Estimated by a model fitted to DFT

Compound	Method	Remark	Work of separation [J m⁻²]
BP (110) on a PbTe (100) substrate	ML-predicted r2SCAN+rVV10	-	0.9
TiSi$_2$ (111) [Fddd] on a V$_5$Si$_3$ (100) substrate	ML-predicted r2SCAN+rVV10	-	4.3
BAs (111)A on a Si (111) substrate	ML-predicted r2SCAN+rVV10	-	2.5
NbTe$_2$ (20$\bar{1}$) on a SiO$_2$ (100) [I$\bar{4}$2d] substrate	ML-predicted r2SCAN+rVV10	this method failed a lab check: work of separation	0.5
BiOBr (001) on a BaCu$_4$S$_3$ (010) substrate	ML-predicted r2SCAN+rVV10	-	0.4
ZrO$_2$ (001) (baddeleyite structure) with a Pb (111) overlayer	ML-predicted r2SCAN+rVV10	this method failed a lab check: a work of adhesion's change between two substrates	0.5
Al-terminated Nb$_2$AlC (0001) (211 MAX type) with a Ba (110) overlayer	ML-predicted r2SCAN+rVV10	this method has passed no lab check, and failed one on pairs that react	1.8
Pnma PtGe(001) on P-6m2 NbN(10-12)	ML-predicted r2SCAN+rVV10	-	3.7
Pd$_2$B (110) on an Ir (111) substrate	ML-predicted r2SCAN+rVV10	-	3.4
As (0001) on a ScNi$_2$ (111) substrate	ML-predicted r2SCAN+rVV10	-	2.3
VNi$_3$ (001) on a Sr$_2$TiO$_4$ (001) substrate	ML-predicted r2SCAN+rVV10	this method failed a lab check: work of separation	1.6
NbSi$_2$ (0001) on a Ni$_3$Si (110) substrate	ML-predicted r2SCAN+rVV10	-	4.9
InTe (100) on a ThCl$_4$ (101) substrate	ML-predicted r2SCAN+rVV10	this method failed a lab check: work of separation	0.2
trigonal La$_2$O$_3$ (0001) on a RbSmS$_2$ (11$\bar{2}$0) substrate	ML-predicted r2SCAN+rVV10	-	0.9
HgIn (10$\bar{1}$4) on a RbHoO$_2$ (10$\bar{1}$4) substrate	ML-predicted r2SCAN+rVV10	this method failed a lab check: work of separation	0.7
CaS (100) on an InBr (010) substrate	ML-predicted r2SCAN+rVV10	-	0.4